Estimated by a model fitted to DFT

| Crystal | Functional | Remark | Interfacial work of separation [J/m^2] |
|---|---|---|---|
| film of P63/mmc Ti2InN(0001) on Pnma PbBr2(100) | ML-estimated r²SCAN+rVV10 | this method failed a lab check: work of separation | 2.02 |
| film of P-6m2 WN(0001) on Fm-3m Co2MnSn(111) | ML-estimated r²SCAN+rVV10 | - | 5.87 |
| film of P63/mmc V2AlC(0001) on P63/mcm Ta5N6(0001) | ML-estimated r²SCAN+rVV10 | - | 2.76 |
| film of P42/mnm TiO2(100) on F-43m GaAs(100) | ML-estimated r²SCAN+rVV10 | - | 0.46 |
| film of P21/m PbTi3O7(100) on Fm-3m Rb2S(110) | ML-estimated r²SCAN+rVV10 | - | 1.02 |
| La(001) on WSi2(110) (molybdenum disilicide structure) | ML-estimated r²SCAN+rVV10 | this method has passed no lab check, and failed one on pairs that react | 2.71 |
| film of Pm-3m Pd3Sn(111) on P63/mmc GaSe(0001) | ML-estimated r²SCAN+rVV10 | this method failed a lab check: work of separation | 0.67 |
| ZnTiO3(10−14) (ilmenite structure)/K(110) interface | ML-estimated r²SCAN+rVV10 | this method failed a lab check: a work of adhesion's change between two substrates | 0.93 |
| film of Cmcm Pd3Te2(010) on Pm-3m SrHg(110) | ML-estimated r²SCAN+rVV10 | - | 1.86 |
| R-3 CaPtF6(11-20) on I-42d AgGaTe2(101) | ML-estimated r²SCAN+rVV10 | - | 0.64 |
| Fm-3m Pd(100) on Cmmm Ta5B6(111) | ML-estimated r²SCAN+rVV10 | - | 4.41 |
| film of P31c Ge3N4(10-10) on Pnma LaRhO3(001) | ML-estimated r²SCAN+rVV10 | - | 2.22 |
| film of Pm-3m TiIr3(100) on I41/amd NbBO4(110) | ML-estimated r²SCAN+rVV10 | this method failed a lab check: work of separation | 2.5 |
| film of P6/mmm SrPd5(0001) on P63/mmc Dy(10-10) | ML-estimated r²SCAN+rVV10 | - | 4.02 |
| film of P63/mmc AlTi4N3(0001) on Pm-3m LaMg(100) | ML-estimated r²SCAN+rVV10 | - | 2.39 |
| AgMg(110) on YTaO4(−111) (M′-fergusonite structure) | ML-estimated r²SCAN+rVV10 | this method failed a lab check: a work of adhesion's change between two substrates | 0.8 |
| P4/mmm MnPt(110) on P-3m1 Zr5Te6(10-10) | ML-estimated r²SCAN+rVV10 | - | 2 |
| PtCoO2(11−20) (delafossite structure)/Cu(001) interface | ML-estimated r²SCAN+rVV10 | this method has passed no lab check, and failed one on pairs that react | 2.34 |
| Fm-3m Ag(110) on Pm-3m Ti3InN(110) | ML-estimated r²SCAN+rVV10 | - | 3.58 |
| TiSi2(010) (C54 structure)/Ga(010) interface | ML-estimated r²SCAN+rVV10 | this method has passed no lab check, and failed one on pairs that react | 2.14 |
| film of Pm-3m BaMoO3(110) on P21/c Ca3WO6(001) | ML-estimated r²SCAN+rVV10 | this method failed a lab check: work of separation | 1.69 |
| Pm-3m Ca3SnO(110) on R-3c AlF3(10-14) | ML-estimated r²SCAN+rVV10 | - | 1.08 |
| film of Fm-3m Ag(110) on Cmcm ZrGe2(010) | ML-estimated r²SCAN+rVV10 | - | 2.03 |
| Pnma PtSi(011) on I4/mmm Rb2HgO2(110) | ML-estimated r²SCAN+rVV10 | this method failed a lab check: work of separation | 1.53 |